Q: What does ML-r2SCAN+rVV10 with HSE06 band edges give for ZrSi2(010) on a LiBr(100) substrate (remark: this method failed a lab check)?
A: The n-type barrier height is 1.86 eV.

Q: What does ML-r2SCAN give for a stack with Ge oxide between amorphous SiO2 and amorphous HfO2 at a coverage of 3.6×10¹⁴ cations/cm² (remark: a learned potential made the glass; this method failed a lab check; the HfO2 is largely crystalline)?
A: The V_th shift is -0.060 V.

Task: estimate the ML-r2SCAN result for the (10-10) surface of Ba2C (P-62m).
Answer: E_vac − E_F 2.23 eV

Task: estimate the ML-r2SCAN result for a-Al2O3 with a BiRu metal gate (remark: a learned potential made the glass).
Answer: unrelaxed work of separation 0.12 J/m²

Q: What does ML-r2SCAN give for Rh2SiBi (P21/m)?
A: The bulk elastic modulus is 145 GPa.

Task: estimate the ML-r2SCAN+rVV10 with HSE06 band edges result for ScSe(100) on an YCrO3(110) substrate (remark: this method failed a lab check).
Answer: n-type barrier height 1.48 eV

Q: What does ML-r2SCAN give for BaSc2ZnS5(102) surface (I4/mcm) (from the bulk band edges)?
A: The IP is 5.38 eV.

Q: What does ML-r2SCAN with hybrid band edges give for the a-Si0.9Ga0.1O1.67N0.19/GaN interface (remark: a learned potential made the glass; this method failed a lab check)?
A: The conduction-edge offset (Si0.9Ga0.1O1.67N0.19 minus GaN) is 3.42 eV.

Task: estimate the ML-r2SCAN result for Ba3CaIn12Sn2Pd6 (Pmmm).
Answer: estimated band-gap energy 0.00 eV

Task: estimate the ML-r2SCAN result for a-HfO2 with a Zr3Al metal gate, interfacial oxygen 4.5 nm⁻² (remark: a learned potential made the glass).
Answer: unrelaxed work of separation 3.52 J/m²

Q: What does ML-r2SCAN give for LaC2BrO6(100) surface (C2/c)?
A: The IP is 7.42 eV.

Q: What does ML-HSE06 give for CrMoSeO6 (P1)?
A: The estimated band-gap energy is 2.60 eV.

Q: What does ML-PBE0 give for lithium at the aluminum position (LiAl) in aluminum nitride (AlN) (P63mc) (remark: further charges may be stable)?
A: The acceptor level (-1/0) above E_v is 1.41 eV.

Q: What does ML-r2SCAN give for a-HfO2 with a largely disordered Mn3Ni metal gate (remark: a learned potential made the glass; this method failed a lab check)?
A: The effective work function is 4.19 eV.

Task: estimate the ML-r2SCAN result for the (310) surface of Zr2TiO6 (C2/c).
Answer: γ_surf 1.14 J/m²

Q: What does ML-r2SCAN give for Os6GaW (P4/mmm)?
A: The enthalpy of formation is 0.07 eV per atom.

Q: What does an ML model of the study of adsorption in HSE06+D4 (starting from r2SCAN+rVV10's structures) give for Mo4BTe8(201) surface (Pbam)?
A: The S adsorption energy (HSE06+D4) is -0.22 eV.

Task: estimate the ML-r2SCAN+rVV10 with HSE06 band edges result for boron at the carbon position (BC) in Sc2CF2 (P-3m1) (in the growth limit that most favours this defect) (remark: further charges may be stable).
Answer: formation energy with the Fermi level at midgap 1.49 eV

Q: What does ML-r2SCAN+rVV10 give for a Co(0001)/Mo2N(100) stack (remark: this method failed a lab check)?
A: The work of separation is 3.73 J/m².

Task: estimate the ML-r2SCAN result for CoSn on amorphous ZrO2 (remark: a learned potential made the glass).
Answer: unrelaxed work of separation 0.40 J/m²

Task: estimate the ML-DD-RSH-CAM result for lanthanum at the barium position (LaBa) in BaAl4O7 (C2/c) (remark: further charges may be stable).
Answer: donor level (0/+1) above E_v 6.77 eV

Task: estimate the ML-r2SCAN+rVV10 with HSE06 band edges result for Sr3SnO(111) on a Ba3In2O6(001) substrate (remark: this method failed a lab check).
Answer: n-type barrier height -0.38 eV

Task: estimate the ML-r2SCAN+rVV10 result for SrAg2SiSe3S(100) surface (Cm).
Answer: γ_surf 0.46 J/m²

Q: What does ML-r2SCAN+rVV10 give for Ba2TiSiP4 (I-4)?
A: The estimated band-gap energy is 0.86 eV.

Task: estimate the ML-r2SCAN+rVV10 with HSE06 band edges result for a CuAu(101)/LaAlO3(10−14) stack.
Answer: n-type barrier height 1.84 eV

Q: What does ML-r2SCAN give for monoclinic sodium carbonate(11-2) surface (from the bulk band edges)?
A: The IP is 5.15 eV.

Q: What does ML-r2SCAN+rVV10 give for Mg3H4O(130) surface (Cmcm)?
A: The IP is 5.44 eV.

Q: What does ML-HSE06 + spin-orbit coupling give for the interface of In0.5Ga0.5As with In0.25Al0.75As0.4375P0.5625, strained to In0.25Ga0.75As (001) (remark: this method failed a lab check)?
A: The barrier height for holes going from In0.5Ga0.5As to In0.25Al0.75As0.4375P0.5625 is 0.64 eV.

Task: estimate the ML-HSE06 + spin-orbit coupling result for In0.9375Al0.0625As/In0.4375Al0.5625As on InP(001) (remark: this method failed a lab check).
Answer: barrier height for holes going from In0.9375Al0.0625As to In0.4375Al0.5625As 0.38 eV

Q: What does ML-r2SCAN and r2SCAN+rVV10 give for Y2S5 (Cc)?
A: The static dielectric constant is 14.5.

Q: What does ML-r2SCAN give for Hf3Ag2Pt3 (P4/mmm)?
A: The bulk elastic modulus is 163 GPa.

Q: What does ML-r2SCAN+rVV10 give for SiTe3 (P21/m)?
A: The rigidity modulus is 11.7 GPa.